Predictions of a model fitted to DFT for known or invented materials (not calculations)

Hg2LaO2(OH) (Pnma); ML-r²SCAN shifted to the HSE06 gap; direct absorption at 589 nm: 0 per μm
Zn3PdI2F6 (Immm); ML-r²SCAN shifted to the HSE06 gap; direct absorption at 589 nm: 0 per μm
triclinic Cl4 H6 O1 (No. 2); ML-r²SCAN+rVV10 shifted to the HSE06 gap; direct absorption at 589 nm: 0 per μm
orthorhombic Al1 Mg1 Sc1 Se4 (No. 62); ML-r²SCAN shifted to the HSE06 gap; direct absorption at 589 nm: 0 per μm
triclinic B₁₀H₁₈C₁₀NO₂ (No. 2); ML-r²SCAN+rVV10 shifted to the HSE06 gap; direct absorption at 589 nm: 0 per μm
tetragonal perchlorate of potash (No. 88); ML-r²SCAN shifted to the HSE06 gap; direct absorption at 589 nm: 0 per μm
NbCoSn (F-43m); ML-r²SCAN shifted to the HSE06 gap; direct absorption at 589 nm: 19 per μm
triclinic C₁₆H₁₄N₄O₂Se (No. 2); ML-r²SCAN+rVV10 shifted to the HSE06 gap; direct absorption at 589 nm: 0 per μm
Mg6Co6Ge2O19 (P-1); ML-r²SCAN shifted to the HSE06 gap; direct absorption at 589 nm: 0 per μm
tetragonal As2 Gd1 Hg2 O2 Y1 (No. 99); ML-r²SCAN shifted to the HSE06 gap; direct absorption at 589 nm: 10 per μm
monoclinic O8 P2 Sn1 Sr1 (No. 12); ML-r²SCAN+U shifted to the HSE06 gap; direct absorption at 589 nm: 0 per μm
rhombohedral Ba2 Ga1 Nb1 O6 (No. 166); ML-r²SCAN shifted to the HSE06 gap; direct absorption at 589 nm: 0 per μm